Task: estimate the ML-DFT-r2SCAN result for Ag2GeSiS4 (Pmn21).
Answer: hole effective mass 0.90 m₀

Task: estimate the ML-r2SCAN+rVV10 result for RbEuAsS3 (P21/c).
Answer: hole effective mass 35 m₀

Q: What does ML-r2SCAN+rVV10 give for C5H7ClNO4PZn (P21/c)?
A: The hole effective mass is 7.6 m₀.

Q: What does ML-DFT-r2SCAN give for LiMgGaMo3O12 (P-1)?
A: The hole effective mass is 14.7 m₀.

Q: What does ML-r2SCAN+rVV10 give for Mg3Ga2S6 (R3)?
A: The hole effective mass is 1.98 m₀.

Q: What does ML-r2SCAN, without spin-orbit coupling, averaged at 300 K, over all directions give for ordered Ga0.75Al0.25N (Cm)?
A: The direction-averaged hole mass is 1.38 m₀.

Q: What does ML-r2SCAN+rVV10 give for Ba6N3H2Br (P-3m1)?
A: The hole effective mass is 2.13 m₀.

Q: What does ML-r2SCAN+rVV10 give for CsNa2AgAsO4 (Aem2)?
A: The hole effective mass is 2.44 m₀.

Task: estimate the ML-r2SCAN+rVV10 result for Be4PTe2I (I-42m).
Answer: hole effective mass 0.48 m₀

Task: estimate the ML-r2SCAN+rVV10 result for NaAgCdCl4 (Imma).
Answer: hole effective mass 3.11 m₀

Task: estimate the ML-DFT-r2SCAN result for NaLuSe2 (R-3m).
Answer: hole effective mass 0.72 m₀

Task: estimate the ML-r2SCAN+rVV10 result for MgBeBi4Te4Se4 (P1).
Answer: hole effective mass 0.48 m₀

Task: estimate the ML-DFT-r2SCAN result for MgSbF5 (C2/c).
Answer: hole effective mass 3.7 m₀

Q: What does ML-r2SCAN+rVV10 give for Cs2IrAs7 (P21/c)?
A: The hole effective mass is 1.11 m₀.

Q: What does ML-DFT-r2SCAN give for Sr4WN4F2 (P21/m)?
A: The hole effective mass is 2.96 m₀.

Q: What does ML-r2SCAN+rVV10 give for Cs2NaTaTe4 (P42/nnm)?
A: The hole effective mass is 1.03 m₀.

Task: estimate the ML-r2SCAN+rVV10 result for HgO (Pnma).
Answer: hole effective mass 1.48 m₀

Q: What does ML-r2SCAN+rVV10 give for CdFe2Te4 (P21)?
A: The hole effective mass is 1.07 m₀.

Task: estimate the ML-DFT-r2SCAN result for Cs3AcAs2O6 (P-3m1).
Answer: hole effective mass 1.84 m₀

Task: estimate the ML-r2SCAN+U result for (VO)3(AsO4)2·2H2O (P-1).
Answer: hole effective mass 8.3 m₀

Task: estimate the ML-DFT-r2SCAN result for KTiF5 (Imma).
Answer: hole effective mass 7.5 m₀

Q: What does ML-r2SCAN+rVV10 give for C13H9NO5 (P-1)?
A: The hole effective mass is 8.3 m₀.

Q: What does ML-r2SCAN+rVV10 give for CsRbAuBr (R3m)?
A: The hole effective mass is 4.2 m₀.

Q: What does ML-DFT-r2SCAN give for Bi4As2S11 (P21/c)?
A: The hole effective mass is 2.46 m₀.

Task: estimate the ML-DFT-r2SCAN result for Ag2BiAsSe4 (P63/mmc).
Answer: hole effective mass 0.38 m₀

Q: What does ML-r2SCAN+rVV10 give for CsBa2US5 (Immm)?
A: The hole effective mass is 4.8 m₀.

Q: What does ML-r2SCAN+rVV10 give for Ga6AgSeS8 (Pmn21)?
A: The hole effective mass is 3.20 m₀.

Q: What does ML-r2SCAN+rVV10 give for Co(SCN)2 (C2/m)?
A: The hole effective mass is 2.25 m₀.

Task: estimate the ML-r2SCAN+U+rVV10 result for VF4 (Pbam).
Answer: hole effective mass 15.3 m₀

Task: estimate the ML-DFT-r2SCAN result for Dy4UB8O21 (P-1).
Answer: hole effective mass 7.3 m₀

Task: estimate the ML-DFT-r2SCAN result for K2Ti(IO3)6 (R-3).
Answer: hole effective mass 4.9 m₀

Q: What does ML-HSE06 with spin-orbit coupling where it matters, averaged at 300 K, over all directions give for Ba5Al2Po34S32 (P2/c)?
A: The average hole effective mass (HSE06) is 0.56 m₀.